Machine-learning estimates for real and hypothetical materials (not simulated directly):

Compound & Symmetry & Method & Result \\
\hline
Ba$_{2}$MnBeSi$_{2}$ & P6$_{3}$/mmc, no. 194 & ML-r2SCAN, quasi-harmonic to first order & average linear CTE at 300 K (r2SCAN) 13.4 10⁻⁶/K \\
Mn$_{4}$W$_{8}$Au$_{3}$ & I4/mmm, no. 139 & ML-r2SCAN, quasi-harmonic to first order & average linear CTE at 300 K (r2SCAN) 7.9 10⁻⁶/K \\
MgCu2Tl & P3m1 & ML-r2SCAN, quasi-harmonic to first order & average linear CTE at 300 K (r2SCAN) 21.6 10⁻⁶/K \\
MnNi4Cr3 & Im-3m & ML-r2SCAN, quasi-harmonic to first order & average linear CTE at 300 K (r2SCAN) 11.5 10⁻⁶/K \\
indium gallium zinc oxide & R3m, no. 160 & ML-r2SCAN & average linear thermal expansion coefficient at 300 K 5.5 10⁻⁶/K \\
TiS2 & P63/mmc & ML-r2SCAN+rVV10, quasi-harmonic to first order & average linear CTE at 300 K (r2SCAN) 15.7 10⁻⁶/K \\
Co$_{5}$SiB$_{2}$ & I4/mcm, no. 140 & ML-r2SCAN & average linear thermal expansion coefficient at 300 K 9.9 10⁻⁶/K \\
MgSiTeO$_{5}$ & P$\bar{1}$, no. 2 & ML-r2SCAN & average linear thermal expansion coefficient at 300 K 9.7 10⁻⁶/K \\
Nb$_{9}$Zn$_{3}$Cu$_{6}$Ge & Pmmn, no. 59 & ML-r2SCAN & average linear thermal expansion coefficient at 300 K 9.7 10⁻⁶/K \\
AgGeGaP$_{3}$ & Cm, no. 8 & ML-r2SCAN & average linear thermal expansion coefficient at 300 K 6.9 10⁻⁶/K \\
FeMgB2 & Pmn21 & ML-r2SCAN, quasi-harmonic to first order & average linear CTE at 300 K (r2SCAN) 9.1 10⁻⁶/K \\
La12Y3In & P4/mmm & ML-r2SCAN, quasi-harmonic to first order & average linear CTE at 300 K (r2SCAN) 12.4 10⁻⁶/K \\
ZrAs2 & Immm & ML-r2SCAN, quasi-harmonic to first order & average linear CTE at 300 K (r2SCAN) 9.8 10⁻⁶/K \\
yttrium manganite & Pnma, no. 62 & ML-r2SCAN & average linear thermal expansion coefficient at 300 K 8.6 10⁻⁶/K \\
BeGe$_{2}$P$_{2}$ & I$\bar{4}$m2, no. 119 & ML-r2SCAN, quasi-harmonic to first order & average linear CTE at 300 K (r2SCAN) 5.3 10⁻⁶/K \\
BaScO(BO3) & Pnma & ML-r2SCAN & average linear thermal expansion coefficient at 300 K 11.8 10⁻⁶/K \\